Predictions of a model fitted to DFT for materials that may not exist (not calculations):

We ran ML-r2SCAN+rVV10 on Sr2IrMgN in P4/mmm and found that its optical absorption per unit volume of a small spherical particle in water between 400 and 700 nm is 25.6 μm²/μm³.

We ran ML-r2SCAN on Ta11MoSi24 in C2 and found that its optical absorption per unit volume of a small spherical particle in water between 400 and 700 nm is 7.15 μm²/μm³.

We ran ML-r2SCAN on Ca4AlBi in P4/mmm and found that its optical absorption per unit volume of a small spherical particle in water between 400 and 700 nm is 16.2 μm²/μm³.

We ran ML-r2SCAN on VGaAl in Cmcm and found that its optical absorption per unit volume of a small spherical particle in water between 400 and 700 nm is 9.7 μm²/μm³.

When PdTaSe in P2_13 is calculated with ML-r2SCAN, the optical absorption per unit volume of a small spherical particle in water between 400 and 700 nm is 12.3 μm²/μm³.

When Ca2Mg2Al6Zn2Ga in R-3 is calculated with ML-r2SCAN, the optical absorption per unit volume of a small spherical particle in water between 400 and 700 nm is 8.91 μm²/μm³.

When Ba3Rh2Bi3 in Cmcm is calculated with ML-r2SCAN+rVV10, the optical absorption per unit volume of a small spherical particle in water between 400 and 700 nm is 19.9 μm²/μm³.

We ran ML-r2SCAN on Ti3Al2B2 in Cmmm and found that its optical absorption per unit volume of a small spherical particle in water between 400 and 700 nm is 12.7 μm²/μm³.

When Ni3RhZr2 in P4/mmm is calculated with ML-r2SCAN, the optical absorption per unit volume of a small spherical particle in water between 400 and 700 nm is 10.5 μm²/μm³.

When ScAl4Zn5Co6 in Pm is calculated with ML-r2SCAN, the optical absorption per unit volume of a small spherical particle in water between 400 and 700 nm is 15.2 μm²/μm³.

We ran ML-r2SCAN on Ba4YGa13Sn4 in P3_121 and found that its optical absorption per unit volume of a small spherical particle in water between 400 and 700 nm is 12.0 μm²/μm³.

When VMn5Ge2 in R-3m is calculated with ML-r2SCAN, the optical absorption per unit volume of a small spherical particle in water between 400 and 700 nm is 12.2 μm²/μm³.